Machine-learning estimates, not calculations

Calculations on cubic BAs (111)A covered by FeB-type ZrGe (001) with estimated r2SCAN+rVV10 (remark: this method failed a lab check: work of separation) yield a work of separation W_sep of 1.94 J/m^2.
Calculations on monoclinic TaSb2 (20-1) covered by hexagonal ZrB2 (10-11) with estimated r2SCAN+rVV10 yield a work of separation W_sep of 1.96 J/m^2.
Calculations on Cccm SrGa2Te4(010) on Pnnm RuSb2(010) with estimated r2SCAN+rVV10 yield a work of separation W_sep of 0.43 J/m^2.
Calculations on trigonal BeF2 (10-11) covered by orthorhombic PdGe (101) with estimated r2SCAN+rVV10 (remark: this method failed a lab check: work of separation) yield a work of separation W_sep of 0.48 J/m^2.
Calculations on cubic Pd13Te3 (111) covered by hexagonal NbB2 (0001) with estimated r2SCAN+rVV10 yield a work of separation W_sep of 4.34 J/m^2.
Calculations on orthorhombic K2S3 (100) covered by cubic ScAl3 (110) with estimated r2SCAN+rVV10 (remark: this method failed a lab check: work of separation) yield a work of separation W_sep of 1.84 J/m^2.
With estimated r2SCAN+rVV10, we obtain for tetragonal CuGaTe2 (110) covered by tetragonal Nb4O5 (100) (remark: this method failed a lab check: work of separation) a work of separation W_sep of 1.81 J/m^2.
Calculations on orthorhombic InVO4 (011) covered by tetragonal Sr3Ti2O7 (001) with estimated r2SCAN+rVV10 yield a work of separation W_sep of 0.85 J/m^2.
With estimated r2SCAN+rVV10, we obtain for Fm-3m Co2MnSi(111) on F-43m ZnSe(111)A (remark: this method failed a lab check: work of separation) a work of separation W_sep of 1.99 J/m^2.
With estimated r2SCAN+rVV10, we obtain for Im-3m Nb(100) on P-43m Cu3TaTe4(100) (remark: this method failed a lab check: work of separation) a work of separation W_sep of 1.82 J/m^2.
With estimated r2SCAN+rVV10, we obtain for P63/mmc NbSe2(0001) on P21 Te2O5(100) (remark: this method failed a lab check: work of separation) a work of separation W_sep of 0.39 J/m^2.
Calculations on Nb (110) on SiO2 (0001) (quartz structure) with estimated r2SCAN+rVV10 (remark: this method failed a lab check: a work of adhesion's change between two substrates) yield a work of separation W_sep of 0.31 J/m^2.
Calculations on Fe(110) on NaTaO3(120) (orthorhombic perovskite structure) with estimated r2SCAN+rVV10 (remark: this method failed a lab check: a work of adhesion's change between two substrates) yield a work of separation W_sep of 1.07 J/m^2.
Calculations on Pnnm Pd2B(010) on F-43m TaRuSb(100) with estimated r2SCAN+rVV10 (remark: this method failed a lab check: work of separation) yield a work of separation W_sep of 2.62 J/m^2.
Calculations on Pt (111) on PbO (001) (litharge type) with estimated r2SCAN+rVV10 (remark: this method failed a lab check: a work of adhesion's change between two substrates) yield a work of separation W_sep of 1.19 J/m^2.
With estimated r2SCAN+rVV10, we obtain for cubic GaAs (100) covered by tetragonal TiGa3 (001) (remark: this method failed a lab check: work of separation) a work of separation W_sep of 1.79 J/m^2.
With estimated r2SCAN+rVV10, we obtain for monoclinic MoO2 (010) covered by hexagonal Re (0001) a work of separation W_sep of 3.33 J/m^2.
Calculations on hexagonal Cd (10-11) covered by trigonal Ta2C (0001) with estimated r2SCAN+rVV10 yield a work of separation W_sep of 3.16 J/m^2.
Calculations on tetragonal Ba4As2O (101) covered by fcc Cu (111) with estimated r2SCAN+rVV10 (remark: this method failed a lab check: work of separation) yield a work of separation W_sep of 1.22 J/m^2.
With estimated r2SCAN+rVV10, we obtain for trirutile ZnSb2O6 (100) covered by cubic YNiBi (100) a work of separation W_sep of 2.46 J/m^2.
Calculations on Sc(0001) on WB(112) (α-MoB structure) with estimated r2SCAN+rVV10 (remark: this method has passed no lab check, and failed one on pairs that react) yield a work of separation W_sep of 4.08 J/m^2.
With estimated r2SCAN+rVV10, we obtain for tetragonal Ba2OTe (001) covered by orthorhombic SrRuO3 (010) (remark: this method failed a lab check: work of separation) a work of separation W_sep of 0.88 J/m^2.
With estimated r2SCAN+rVV10, we obtain for orthorhombic Co2Si (001) covered by C49 ZrSi2 (010) a work of separation W_sep of 4.57 J/m^2.
With estimated r2SCAN+rVV10, we obtain for trigonal HfTe2 (0001) covered by B2 YAg (111) a work of separation W_sep of 1.36 J/m^2.
Calculations on orthorhombic Y4C5 (010) covered by monoclinic Sr2Ru3O10 (100) with estimated r2SCAN+rVV10 yield a work of separation W_sep of 3.91 J/m^2.
With estimated r2SCAN+rVV10, we obtain for cubic ScPt (110) covered by orthorhombic CoGe2 (201) a work of separation W_sep of 2.52 J/m^2.
Calculations on orthorhombic Gd3NbO7 (010) covered by cubic Nb3Sn (100) with estimated r2SCAN+rVV10 (remark: this method failed a lab check: work of separation) yield a work of separation W_sep of 1.58 J/m^2.
With estimated r2SCAN+rVV10, we obtain for Im-3m Mo(110) on Pm-3m CoGa(111) a work of separation W_sep of 4.78 J/m^2.
With estimated r2SCAN+rVV10, we obtain for body-centered tetragonal In (001) covered by hexagonal Ni3N (0001) a work of separation W_sep of 2.84 J/m^2.
With estimated r2SCAN+rVV10, we obtain for tetragonal PbTiO3 (100) covered by tetragonal Fe2B (211) (remark: this method failed a lab check: work of separation) a work of separation W_sep of 1.68 J/m^2.
With estimated r2SCAN+rVV10, we obtain for trigonal CaCd2Sb2 (0001) covered by cubic GaAs (111)B a work of separation W_sep of 1.11 J/m^2.
With estimated r2SCAN+rVV10, we obtain for Au (001) on Sb2O3 (100) (valentinite type) (remark: this method failed a lab check: a work of adhesion's change between two substrates) a work of separation W_sep of 0.62 J/m^2.